All values below are estimates from a machine-learned model of what the named method would give, not calculations or measurements. Some random noise has been added.

The table lists the ML-estimated r2SCAN bulk-to-interface segregation energy for a single Al interstitial located at the Si(110)/CaSi boundary (remark: an idealized interface) as -1.2 eV.
Property: relaxed work of adhesion; system: the Rh(001)/La2O3(0001) (A-type sesquioxide structure) interface with an amount of N equivalent to 3/4 ML (remark: this method failed a lab check: a work of adhesion's change between two substrates); ML-estimated r2SCAN+rVV10 value: 0.69 J/m².
The short answer is that the ML-estimated r2SCAN+rVV10 relaxed work of separation (cost per unit area of detaching the film, with the impurity on the more favourable face) for the Na(110)/LaAlO3(10-10) (rhombohedral perovskite structure) interface after the addition of 10.7 H atoms per square nanometre (remark: this method failed a lab check: a work of adhesion's change between two substrates) is 0.7 J/m².
Within ML-estimated HSE06, the capture energy (drop in energy on adding one neutral interstitial to the neutral cluster) for one B atom in an interstitial position trapped by a monovacancy with one Te substituted in its first shell in silicon comes to 6.2 eV.
Applied to Ir(111) on delafossite-type PtCoO2(01-12) with Cl at 11.6 atoms per nm² where the two meet (remark: this method has passed no lab check, and failed one on pairs that react), ML-estimated r2SCAN+rVV10 gives the film-substrate work of separation (including relaxation, with the impurity remaining on the surface where it is more stable) as about 1.1 J/m2.
In the ML-estimated HSE06 description of a single S atom replacing O next to one Pd atom in place of a host Be atom in wurtzite BeO, the neutral-pair binding energy (positive when the pair is more stable than its separate neutral parts) is 1.3 eV.
Going by ML-estimated r2SCAN, the relaxed work of separation for ZnO(11-20) (wurtzite structure) covered first with H at 12.1 atoms per nm² and then with In(101) (remark: not checked against measurements) should be about 0.2 J/m².
For the W interstitial at the buried interface of amorphous Y0.8Al0.2O1.5-covered Si(001) (remark: an idealized interface; a learned potential made the glass), ML-estimated r2SCAN gives the segregation energy (minimum dopant energy over interface sites minus its energy within the semiconductor) as 0.4 eV.
